# ML estimates for known or invented materials (not first-principles results)

ML-r2SCAN predicts that (HfO2)0.876(Lu2O3)0.124 glass (remark: a learned potential made the glass) has a static dielectric constant ε0 of 18.1.
ML-r2SCAN gives Ge4Si70S26 glass (remark: a learned potential made the glass) a static dielectric constant ε0 of 11.0.